Estimated by a model fitted to DFT

surrogate r2SCAN+rVV10 predicts that the PtSn₂ (111)/ZrGe₂ (010) interface has a work of separation W_sep of 1.84 J/m². surrogate r2SCAN+rVV10 predicts that the B₆P (0001)/B₆As (0001) interface has a work of separation W_sep of 5.75 J/m². surrogate r2SCAN+rVV10 predicts that the TiC (100)/SrCN₂ (011̄2) interface (remark: this method failed a lab check: work of separation) has a work of separation W_sep of 0.77 J/m². surrogate r2SCAN+rVV10 predicts that P63/mmc TaS2(0001) on R-3m KYS2(10-14) (remark: this method failed a lab check: work of separation) has a work of separation W_sep of 0.47 J/m². surrogate r2SCAN+rVV10 predicts that the Ti₅Si₃ (101̄0)/Sr₂SnS₄ (100) interface (remark: this method failed a lab check: work of separation) has a work of separation W_sep of 2.44 J/m². surrogate r2SCAN+rVV10 predicts that the Sb₂Te (0001)/AlNbO₄ (001) interface (remark: this method failed a lab check: work of separation) has a work of separation W_sep of 0.25 J/m². surrogate r2SCAN+rVV10 gives the BaAgP (0001)/Cs₂TeBr₆ (111) interface a work of separation W_sep of 0.77 J/m². surrogate r2SCAN+rVV10 gives P-3m1 La2O2S(01-11) on P-3m1 BaMg2Sb2(10-11) a work of separation W_sep of 0.68 J/m².